# A fitted model's guesses for real and hypothetical materials (not first-principles results)

Compound, Theory, Remark, Ideal work of separation (W_sep) [J/m^2]
CrB(021)/In2S3(001) interface, ML-r2SCAN+rVV10, this method failed a lab check, 2.3
TaO2(100)/Y4C5(110) interface, ML-r2SCAN+rVV10, this method failed a lab check, 1.7
SnO(001)/AgCl(100) interface, ML-r2SCAN+rVV10, this method failed a lab check, 0.6
LiF(100)/monoclinic HfO2(11-1) interface, ML-r2SCAN+rVV10, this method failed a lab check, 0.7
YScO3(100)/cubic ZrO2(111) interface, ML-r2SCAN+rVV10, this method failed a lab check, 2.0
Si2CN4(100)/orthorhombic SrZrO3(010) interface, ML-r2SCAN+rVV10, this method failed a lab check, 1.8
P-4m2 AlGaAs2(100) [zincblende (110)] on P-31m CaSb2O6(10-12), ML-r2SCAN+rVV10, this method failed a lab check, 1.5
YCu5(10-10)/rhombohedral GeTe(11-20) interface, ML-r2SCAN+rVV10, this method failed a lab check, 2.0